# A fitted model's guesses for materials that may not exist (not calculations)

ML-r2SCAN meta-GGA run on (0 0 1) RbTa3Se3 surface in P2_1/m finished: surface formation energy = 0.21 J/m^2
ML-r2SCAN meta-GGA run on (1 1 -1) Rb3SbO4 surface in Pm finished: ionisation energy = 3.94 eV
ML-RPBE run on (01-11) Hf7C5Bi4 surface in P-3m1 finished: *OH adsorption energy ΔE from RPBE = -1.16 eV
ML-r2SCAN meta-GGA run on Ga4Ti5O16 in C2/m finished: CBM effective mass = 2.16 m_0
ML-DD-RSH-CAM run on Au3BO6 in P-1, point defect Zr_B (remark: further charges may be stable) finished: transition level ε(+/0) measured from the VBM = 2.36 eV
ML-r2SCAN meta-GGA run on β-Ga2O3(010)–Hf2Au interface finished: γ_int = -2.32 J/m^2
ML-r2SCAN+U run on SrZnNiO3 in Pmc2_1, T/K = 300 finished: lattice contribution to thermal conductivity in the isotopically pure limit = 4.6 W/m-K
ML-r2SCAN+rVV10 with HSE06 band edges run on film of Im-3m Mo(110) on I-4 BAsO4(100) (remark: this method failed a lab check) finished: n-type SBH = 1.98 eV
ML-DD-RSH-CAM run on AlN in P4_2/mnm, point defect Mg_Al (remark: further charges may be stable) finished: transition level ε(0/-) measured from the VBM = 1.55 eV
ML-r2SCAN, quasi-harmonic to first order run on Li2MgSi in P-43m finished: mean linear thermal expansion coefficient at 300 K from r2SCAN = 26.3 ppm/°C
ML-r2SCAN+rVV10 run on C6H6N4O3Pb in P-1 finished: hole eff. mass = 4.5 m_0
ML-r2SCAN+rVV10 run on amorphous Al18.4Y11.2B10.4O60 (remark: a learned potential made the glass) finished: ΔE_form = -3.26 eV per atom